Surrogate-model predictions

surrogate r²SCAN+rVV10 run on NbAs2 (10-1)/NiSi2 (110) stack finished: work of interfacial separation = 1.3 J/m²
surrogate r²SCAN+rVV10 run on AlInAs2 (001) [zincblende (100)]/ZnCr2O4 (100) stack finished: work of interfacial separation = 1.7 J/m²
surrogate r²SCAN+rVV10 run on HgCdTe2 (112) [zincblende (110)]/RbHoSe2 (10-14) stack finished: work of interfacial separation = 0.4 J/m²
surrogate r²SCAN+rVV10 run on Hf5Te4 (110)/SrAg5 (11-21) stack finished: work of interfacial separation = 1.3 J/m²
surrogate r²SCAN+rVV10 run on In (101)/TaAs2 (10-1) stack finished: work of interfacial separation = 1.1 J/m²
surrogate r²SCAN+rVV10 run on P63/mcm Sc5Si3(0001) on Ccce AuSn4(001) finished: work of interfacial separation = 2.3 J/m²
surrogate r²SCAN+rVV10 run on GaSb (100)/ZnGa2O4 (100) stack finished: work of interfacial separation = 1.7 J/m²
surrogate r²SCAN+rVV10 run on Cu3Al (100)/BeO (10-10) stack (remark: this method failed a lab check: work of separation) finished: work of interfacial separation = 1.1 J/m²
surrogate r²SCAN+rVV10 run on I-4 ZnIn2Se4(100) on P-4m2 Si3Ge(110) [diamond structure (100)] finished: work of interfacial separation = 1.2 J/m²
surrogate r²SCAN+rVV10 run on SrMg2N2 (0001)/BeO2H2 (001) stack finished: work of interfacial separation = 0.6 J/m²
surrogate r²SCAN+rVV10 run on CrO2 (100)/OsAl2 (001) stack (remark: this method failed a lab check: work of separation) finished: work of interfacial separation = 2.9 J/m²
surrogate r²SCAN+rVV10 run on PtGe2 (010)/Sn (101) stack finished: work of interfacial separation = 1.6 J/m²
surrogate r²SCAN+rVV10 run on Pt2B (0001)/Hf2Ge (101) stack finished: work of interfacial separation = 4 J/m²
surrogate r²SCAN+rVV10 run on MnP-structured NiGe (111) with an Ir (001) overlayer (remark: this method has passed no lab check, and failed one on pairs that react) finished: work of separation (WoS) = 4.3 J/m²
surrogate r²SCAN+rVV10 run on MnP-structured PtSi (111) with a Pd (001) overlayer (remark: this method has passed no lab check, and failed one on pairs that react) finished: work of separation (WoS) = 3.7 J/m²
surrogate r²SCAN+rVV10 run on ScAl3 (111)/Ru (10-11) stack finished: work of interfacial separation = 4.7 J/m²
surrogate r²SCAN+rVV10 run on InTe (111)/triclinic HfZrO4 (001) [baddeleyite (001)] stack (remark: this method failed a lab check: work of separation) finished: work of interfacial separation = 0.6 J/m²
surrogate r²SCAN+rVV10 run on Ta5N6 (0001)/LiGa (100) stack finished: work of interfacial separation = 2.5 J/m²
surrogate r²SCAN+rVV10 run on tetragonal PbTiO3 (100)/CdF2 (110) stack finished: work of interfacial separation = 1.4 J/m²
surrogate r²SCAN+rVV10 run on P63/mmc Zr(0001) on C2/m SrBi2O4(100) (remark: this method failed a lab check: work of separation) finished: work of interfacial separation = 2.2 J/m²
surrogate r²SCAN+rVV10 run on fluorite-structured NiSi2 (110) with a W (110) overlayer (remark: this method has passed no lab check, and failed one on pairs that react) finished: work of separation (WoS) = 4.4 J/m²
surrogate r²SCAN+rVV10 run on Rb2SnCl6 (111)/BaGeF6 (11-20) stack finished: work of interfacial separation = 0.3 J/m²
surrogate r²SCAN+rVV10 run on Y5Si3 (10-10)/LaYO3 (001) stack (remark: this method failed a lab check: work of separation) finished: work of interfacial separation = 2 J/m²
surrogate r²SCAN+rVV10 run on MoB (001)/cubic CuI (100) stack (remark: this method failed a lab check: work of separation) finished: work of interfacial separation = 1 J/m²
surrogate r²SCAN+rVV10 run on YB4 (001)/Nb (100) stack finished: work of interfacial separation = 5 J/m²
surrogate r²SCAN+rVV10 run on Mg (10-11)/TaB (001) stack finished: work of interfacial separation = 2.6 J/m²
surrogate r²SCAN+rVV10 run on rock salt-structured ZrN (001) with an Ir (111) overlayer (remark: this method has passed no lab check, and failed one on pairs that react) finished: work of separation (WoS) = 3.8 J/m²
surrogate r²SCAN+rVV10 run on P63/mcm Hf5Ge3(10-10) on Pm-3m KZnF3(110) (remark: this method failed a lab check: work of separation) finished: work of interfacial separation = 2.1 J/m²
surrogate r²SCAN+rVV10 run on InGaN2 (100) [wurtzite (11-20)]/NaHoS2 (10-14) stack finished: work of interfacial separation = 1.5 J/m²
surrogate r²SCAN+rVV10 run on anti-anatase-structured Mo2N (100) with a CuAu (101) overlayer (remark: this method has passed no lab check, and failed one on pairs that react) finished: work of separation (WoS) = 2.7 J/m²
surrogate r²SCAN+rVV10 run on Pm-3m LaPd3(100) on Pm-3m TiRu(100) finished: work of interfacial separation = 5.2 J/m²
surrogate r²SCAN+rVV10 run on WN (10-10)/Mg2SiO4 (100) stack (remark: this method failed a lab check: work of separation) finished: work of interfacial separation = 0.9 J/m²